ML-r2SCAN predicts that ErAg3B2Pd3 (space group Amm2) has an elastic tensor component C44 of 46.0 GPa.
ML-r²SCAN+rVV10 gives YCdRbBr6 (space group P-31c) an n-type DOS effective mass of 0.89 m_0.
ML-r²SCAN+SOC predicts that VK3O3Se (space group P2_1/m) has a r2SCAN band gap with spin-orbit coupling of 3.21 eV.
ML-r2SCAN gives SnPd2Y (space group Pmma) a minimum Drude plasma frequency over polarization directions of 3.40 eV.